Estimated by a model fitted to DFT

{"formula": "antiferrodistortive SrTiO3", "case": "zirconium–vacancy defect pair (Zr_Ti–Va_Sr)", "xc": "ML-estimated HSE", "binding energy (positive means attraction) for neutral pair from neutral constituents [eV]": -0.05}
{"formula": "m-HfO2", "case": "tungsten–copper defect pair (W_Hf–Cu_i)", "xc": "ML-predicted HSE", "binding energy (positive means attraction) for W_Hf^{×} + Cu_i′ → (W_Hf–Cu_i)′ [eV]": 0.8}
{"formula": "cubic AlAs", "case": "fluorine–fluorine defect pair (F_i–F_i)", "xc": "estimated HSE", "binding energy (positive means attraction) for F_i′ + F_i^{•} → (F_i–F_i)^{×} [eV]": 1.12}
{"formula": "β-Si3N4", "case": "tin–titanium defect pair (Sn_Si–Ti_Si)", "xc": "ML-HSE", "binding energy (positive means attraction) for neutral pair from neutral constituents [eV]": -0.02}
{"formula": "bixbyite In2O3", "sg": "Ia-3", "case": "Be on In's site next to Sn on In's site", "xc": "ML-predicted HSE", "binding energy (positive means attraction) for Be_In^{×} + Sn_In^{•} → (Be_In–Sn_In)^{•} [eV]": 0.15}
{"formula": "wurtzite ZnO", "sg": "P63mc", "case": "Lu on Zn's site next to Se on O's site", "xc": "estimated HSE", "binding energy (positive means attraction) for neutral pair from neutral constituents [eV]": -0.15}
{"formula": "4H-SiC", "sg": "No. 186", "case": "gallium–hydrogen defect pair (Ga_C–H_i)", "xc": "estimated HSE", "binding energy (positive means attraction) for neutral pair from neutral constituents [eV]": 2.71}
{"formula": "zinc-blende GaSb", "sg": "F-43m", "case": "Se on Sb's site next to a vacancy of Ga", "xc": "estimated HSE", "binding energy (positive means attraction) for Se_Sb^{•} + Va_Ga′′ → (Se_Sb–Va_Ga)′ [eV]": 0.94}
{"formula": "wurtzite GaN", "sg": "No. 186", "case": "boron–boron defect pair (B_Ga–B_Ga)", "xc": "estimated HSE", "binding energy (positive means attraction) for Fermi level at the conduction band minimum [eV]": -0.05}
{"formula": "rutile SnO2", "case": "calcium–copper defect pair (Ca_Sn–Cu_i)", "xc": "ML-HSE", "binding energy (positive means attraction) for Ca_Sn′ + Cu_i^{••} → (Ca_Sn–Cu_i)^{•} [eV]": 2.38}
{"formula": "2H-WS2", "sg": "No. 194", "case": "rhenium–selenium defect pair (Re_W–Se_S)", "xc": "ML-predicted HSE", "binding energy (positive means attraction) for Re_W^{×} + Se_S^{×} → (Re_W–Se_S)^{×} [eV]": -0.06}
{"formula": "monoclinic Hf1 O4 Zr1", "sg": "No. 7", "case": "lanthanum–phosphorus defect pair (La_Zr–P_Hf), ordered alloy", "xc": "ML-HSE", "binding energy (positive means attraction) for Fermi level at the conduction band minimum [eV]": 0.11}